# Estimates from a network trained on simulations for materials that may not exist (not first-principles results)

| Crystal | Symmetry | Method | Static permittivity |
|---|---|---|---|
| FeCaSrO3Cl | No. 129 | ML-hybrid DFT (HSE06) | 18.8 |
| Ba2Cu2SeSF2 | P4mm | ML-DFT (r2SCAN) | 13.3 |
| InY4N5 | No. 4 | ML-DFT (r2SCAN) | 30.1 |
| In4As8Se6S9 | No. 8 | ML-r²SCAN and r²SCAN+rVV10 | 18.9 |
| VRbCl6 | No. 15 | ML-r²SCAN+rVV10 | 13.9 |
| AgNa3Se2 | No. 72 | ML-DFT (r2SCAN) | 7.6 |
| FeAlV2O8 | No. 5 | ML-DFT (r2SCAN) | 8.6 |
| GaLaBa2O5 | No. 69 | ML-DFT (r2SCAN) | 32.0 |